Estimates for ideal, clean interfaces

1. cubic yttrium dihydride (110)/orthorhombic Ba2ZnSb2(010) stack: surrogate r2SCAN+rVV10 (remark: this method failed a lab check: work of separation) work of separation 0.83 J/m²
2. tetragonal cobalt distannide (101)/tetragonal hafnium oxide (001) stack: surrogate r2SCAN+rVV10 (remark: this method failed a lab check: work of separation) work of separation 0.47 J/m²
3. Pm-3m CuAu3(110) on I-42d AgAlTe2(101): surrogate r2SCAN+rVV10 (remark: this method failed a lab check: work of separation) work of separation 1.29 J/m²
4. hexagonal tungsten carbide (11-20)/hexagonal thulium(10-10) stack: surrogate r2SCAN+rVV10 work of separation 3.96 J/m²
5. Y(0001) on IrO2(110) (rutile structure): surrogate r2SCAN+rVV10 (remark: this method has passed no lab check, and failed one on pairs that react) work of separation 5.93 J/m²
6. hexagonal Hf5Al3N(10-10)/C49 zirconium disilicide (021) stack: surrogate r2SCAN+rVV10 work of separation 3.08 J/m²
7. L12 VIr3(110)/α-BiTaO4(010) stack: surrogate r2SCAN+rVV10 (remark: this method failed a lab check: work of separation) work of separation 1.72 J/m²
8. tetragonal molybdenum dioxide (001)/rhombohedral NaTmS2(10-14) stack: surrogate r2SCAN+rVV10 (remark: this method failed a lab check: work of separation) work of separation 1.13 J/m²
9. perovskite potassium magnesium hydride (110)/defect chalcopyrite zinc indium selenide (001) stack: surrogate r2SCAN+rVV10 work of separation 0.82 J/m²
10. rhombohedral nickel carbide (10-14)/hexagonal InGaO3(10-12) stack: surrogate r2SCAN+rVV10 (remark: this method failed a lab check: work of separation) work of separation 1.98 J/m²
11. P4/nmm LaCuOS(001) on Ibam Na3AgO2(001): surrogate r2SCAN+rVV10 work of separation 1.75 J/m²
12. trigonal CaMg2As2(0001)/rhombohedral RbNdSe2(0001) stack: surrogate r2SCAN+rVV10 work of separation 0.29 J/m²
13. Fm-3m GdSb(100) on P6/mmm NdGa2(10-11): surrogate r2SCAN+rVV10 work of separation 1.51 J/m²
14. trirutile zinc antimonate (100)/tetragonal tin(IV) fluoride (001) stack: surrogate r2SCAN+rVV10 work of separation 0.22 J/m²
15. film of titanium aluminide (101) on indium tantalate (−111) (wolframite structure): surrogate r2SCAN+rVV10 (remark: this method failed a lab check: a work of adhesion's change between two substrates) work of separation 2.18 J/m²
16. I-42d CuInSe2(101) on Fm-3m CsF(110): surrogate r2SCAN+rVV10 work of separation 0.42 J/m²
17. delafossite PtCoO2(11-20)/hexagonal tantalum diboride (0001) stack: surrogate r2SCAN+rVV10 work of separation 4.24 J/m²
18. orthorhombic scandium digermanide (021)/hexagonal yttrium diboride (10-10) stack: surrogate r2SCAN+rVV10 work of separation 3.34 J/m²
19. Be(0001) on TiAl-ended Ti3AlN(111) (antiperovskite structure): surrogate r2SCAN+rVV10 (remark: this method has passed no lab check, and failed one on pairs that react) work of separation 3.82 J/m²
20. P6/mmm YSi2(11-20) on P6/mmm VB2(10-11): surrogate r2SCAN+rVV10 work of separation 2.15 J/m²
21. fcc aluminum(111)/tetragonal tantalum phosphide (101) stack: surrogate r2SCAN+rVV10 work of separation 2.62 J/m²
22. film of AgMg(110) on Sr-ended SrVO3(001) (cubic perovskite structure): surrogate r2SCAN+rVV10 (remark: this method has passed no lab check, and failed one on pairs that react) work of separation 0.98 J/m²
23. R-3m Bi3Se4(0001) on Fm-3m PbF2(111): surrogate r2SCAN+rVV10 (remark: this method failed a lab check: work of separation) work of separation 0.33 J/m²
24. Ce(111) on Ta-ended TaN(10−11) (tungsten carbide structure): surrogate r2SCAN+rVV10 (remark: this method has passed no lab check, and failed one on pairs that react) work of separation 3.35 J/m²